Estimated by a model fitted to DFT

[surrogate hybrid DFT (HSE06)] monoclinic HfO2 in P21/c, Sn on Hf's site next to interstitial Fe (remark: shallow levels aren't counted): charge-state transition level (0/2-) referenced to the VBM = 4.46 eV